Values estimated by a neural network for real and hypothetical materials (not calculations).

amorphous Hf72Mg22Al6 oxynitride with 40% N
functional: ML-DFT-r2SCAN
remark: a learned potential made the glass
zero-frequency dielectric constant: 21